Estimates, from a fitted model

compound | ML-estimated Debye temperature [K]
Pb₀.₉Sn₀.₃Se₀.₇Te₀.₁, 160
cubic CePtTe (F4̄3m), 200
InAg, 180
CrSnTe₃, 180
La₃Sb₄Ir₃, 240
tetragonal Sr₂CoZn₂As₂O₂ (I4/mmm), 250
PrOs₁.₂₆Si₁.₇₄C, 370
BaAsSi, 250
YGa12Ru4, 350
In7Se8, 190
Zr₅AgSb₃, 300
V₀.₂Ir₀.₈, 400
YbP₂, 320
LaBa, 130
orthorhombic SrCo₂Se₃ (Pnma), 230
HoPt, 210
orthorhombic Eu₂Al₇Sb₄ (Pmn2₁), 250
Zr₄Ni₂O, 270
Fe₀.₉₈Ni₀.₀₂P, 640
BiSbSe, 170
Ti0.5Co0.5Te0.4Pb0.6O3, 320
Hf₆AgAs₁₇, 320
LaGe2Mg2, 330
SrAsP₂, 280